# Learned estimates of DFT results for real and hypothetical materials

ML-r2SCAN+rVV10 run on CsLiYBr5 (C2/c) finished: average electron effective mass = 1.61 mₑ
ML-r2SCAN+rVV10 run on C6H5K2AgO7 (P-1) finished: average electron effective mass = 4.1 mₑ
ML-r2SCAN+U+rVV10 run on Rb2PbCrCl6 (I4/m) finished: average electron effective mass = 1.52 mₑ
ML-r2SCAN run on Ba2V2Si2O11 (P2_1/m) finished: average electron effective mass = 13.4 mₑ
ML-r2SCAN run on Ca3Rh2H12 (P-3m1) finished: average electron effective mass = 0.76 mₑ
ML-r2SCAN+rVV10 run on Y7Cu3S12 (P1) finished: average electron effective mass = 0.69 mₑ
ML-r2SCAN+rVV10 run on Ba2Zn2TiN4 (P4_2/mcm) finished: average electron effective mass = 0.55 mₑ
ML-r2SCAN+rVV10 run on In2Al2SnTe4 (C2) finished: average electron effective mass = 0.33 mₑ
ML-r2SCAN run on Cu2ZnGeTe3S (P2/c) finished: average electron effective mass = 0.30 mₑ
ML-r2SCAN run on CsBaAlH6 (F-43m) finished: average electron effective mass = 0.46 mₑ
ML-r2SCAN+rVV10 run on InAsSe3S (P1) finished: average electron effective mass = 0.72 mₑ
ML-HSE06 with spin-orbit coupling where it matters, over all directions run on Ba3MgTiWO9 (P6_3mc) finished: average electron effective mass = 1.68 mₑ